ML estimates for materials that may not exist (not first-principles results):

Calculations on Y$_{2}$BaO$_{4}$ (P6$_{3}$) (for T = 300 K) with ML-DFT (r2SCAN) yield an isotopically pure κ$_{ph}$ of 2.74 W m-1 K-1.
With ML-DFT (r2SCAN), we obtain for Cu$_{2}$GeSiO$_{6}$ (021) (Pmmn) (from the bulk band edges) an ionization energy of 7.16 eV.